{"formula": "triclinic CoCd2Zn2TaO8", "sg": "P-1, #2", "xc": "ML-HSE06", "electronic permittivity": 4.60}
{"formula": "monoclinic CuCaBaF6", "sg": "C2/c, #15", "xc": "ML-HSE06", "electronic permittivity": 2.10}